Estimates, from a fitted model

Columns: ML-estimated heat conductivity [W/(m K)]; ML-estimated bulk modulus B [GPa]; ML-estimated modulus of elasticity [GPa]; ML-estimated enthalpy of formation ΔH_f [eV/atom]
La2Pd2S7 = 2.79 69 75 -1.3
Yb4VAsPd4O19 = 3.47 148 144 -2.0
Ca3Cl = 47.3 23.0 26.9 -1.1
Ag2.6As0.8Se0.4 = 1.89 72 50 -0.01
BaLi2TiSe4 = 1.28 31.5 41.1 -1.6
LiPb2Br5 = 0.387 19.6 22.1 -1.2
Al0.44In0.56As = 6.4 68 85 -0.43
Mn3Sn2Te6 = 1.17 27.9 39.0 -0.39
B6SiI12 (space group #148) = 1.27 12.3 17.0 -0.15
MgSiP2Yb0.02S0.015O0.015 = 12.1 80 89 -0.56
Se0.96O0.04 = 1.08 14.2 23.3 0.01
Ce0.99Sc0.01VO4 = 3.54 120 120 -3.2
Rh2Se3 = 3.99 119 141 -0.46
VTe3 = 5.4 39.3 42.0 -0.31
K2ZnTeO4 = 1.25 34.3 46.2 -1.7
Al2GeO5 = 8.5 155 240 -2.9
Sc2Hf2O7 = 2.21 188 265 -3.8
Ca1.008Eu0.0003Mg0.984Mn0.003Fe0.0047C2O6 = 5.7 98 118 -2.4
Sc2MoO6 = 5.8 168 184 -3.0
In6CoTe2 = 10.1 49.2 66 -0.21
Ga0.75Al0.25Sb = 13.8 56 79 -0.24
Cs2BiTe2Br7 = 0.274 12.1 16.6 -1.1
Zn0.6Mg0.4O (space group #225) = 6.2 167 227 -2.3
La3RuMn7 = 1.97 66 78 -0.12
GdSbS2O = 1.84 64 77 -1.8
Mg0.94Sn0.06S = 3.21 74 117 -1.6
GeMgSn2 = 25.4 49.2 50 -0.10
Sr0.12Ba0.88O2 (space group I4/mmm) = 1.33 75 85 -2.2
LiY0.6Lu0.4F4 = 4.26 84 94 -4.1
Sm2Gd2Lu2Ge6O21 = 2.54 140 139 -2.9
LiY0.94Gd0.06H4 = 3.38 50 100 -0.58
Nd3SiO6Cl (space group #62) = 1.86 108 127 -3.6